Predictions of a model fitted to DFT for possibly hypothetical materials (not first-principles results):

When P in Cu at 550 K is calculated with ML-DFT (r2SCAN), the free energy of segregation to grain boundaries is -0.87 eV.

We ran ML-DFT (r2SCAN) on the Zr impurity in Pt at T = 650 K and found that its free energy of segregation to grain boundaries is -0.17 eV.

When the Rh impurity in Cu at T = 450 K is calculated with ML-DFT (r2SCAN), the free energy of segregation to grain boundaries is -0.13 eV.

We ran ML-DFT (r2SCAN) on the H impurity in Pt at T = 500 K and found that its free energy of segregation to grain boundaries is -0.15 eV.

We ran ML-DFT (r2SCAN) on the N impurity in Al at T = 500 K and found that its free energy of segregation to grain boundaries is -0.37 eV.

We ran ML-DFT (r2SCAN) on the Mo impurity in Co at T = 550 K and found that its free energy of segregation to grain boundaries is -0.28 eV.

We ran ML-DFT (r2SCAN) on the Y impurity in Ag at T = 450 K and found that its free energy of segregation to grain boundaries is -0.45 eV.

When the B impurity in Ru at T = 550 K is calculated with ML-DFT (r2SCAN), the free energy of segregation to grain boundaries is -1.67 eV.